## IrRh₄Ga₅ (P4/mmm, no. 123)
ML-r²SCAN results
reflectance at a wavelength of 450 nm: 46 %

## Ag₂MnAsS₄ (P1, no. 1)
ML-r²SCAN+rVV10 results
visible light transmission (VLT) through a 10 nm film: 68 %

## SrLaY₂S₄ (P2/m, no. 10)
ML-r²SCAN results
ratio of absorption cross-section to particle volume for a small sphere suspended in water at wavelengths of 700 to 1350 nm: 12 μm²/μm³

## Sr₃GeO (P6₃/mcm, no. 193)
ML-r²SCAN results
effective mass of holes in the c direction: 0.13 m_0

## Mg₆Si₃IO₁₄ (P4/m, no. 83)
ML-r²SCAN, of the electrons alone, at long wavelengths results
linear birefringence: 0.08

## Ba12Ca4Co3CuRh4 (C2)
ML-r²SCAN results
saturation magnetisation μ_0M_s: 0.01 T

## Ba₄Mg (I4/m, no. 87)
ML-r²SCAN results
absorptive part of the interband relative permittivity at 1 eV: 25

## TlMo₂O₂Cl₇ (Pmmn, no. 59)
ML-r²SCAN+U+rVV10 and HSE06 results
IR intensity of the most intense mode: 631 km/mol

## CaLaSbTe (R3m, no. 160)
ML-r²SCAN with spin–orbit coupling results
spin-splitting parameter α of the conduction band: 0.179 eV Å

## Sr₂Pt₃Ga₂ (C2/m, no. 12)
ML-r²SCAN results
imaginary part of the dielectric function at 633 nm: 12

## C₉H₁₃VO₃ (P1̄, no. 2)
ML-r²SCAN+rVV10 shifted to the HSE06 gap results
refractive-index anisotropy at 589 nm: 0.16

## Sr2P7H (P213)
ML-r²SCAN results
F_vib(1000 K): -305 meV atom⁻¹

## CrRh₃Zn₂ (Cmmm, no. 65)
ML-r²SCAN results
volume scaling exponent of the magnetic moment: 1.1

## LaLu5S6 (Imm2)
ML-r²SCAN results
hyperbolic bandwidth: 0.00 eV

## CoCu₁₂NiAu₄ (P6₃/mmc, no. 194)
ML-r²SCAN results
elastic stiffness constant C11: 247 GPa

## RbScCdSe3 (Cmcm)
ML-r²SCAN+rVV10 results
highest phonon frequency ω_max: 271 cm-1